β-Ga2O3/β-Sc0.75In0.25GaO3 on β-In0.25Ga1.75O3(−201) by an ML model of a dielectric-dependent hybrid+SOC (remark: this method failed a lab check) → valence-band offset (β-Ga₂O₃ minus β-Sc₀.₇₅In₀.₂₅GaO₃) -0.10 eV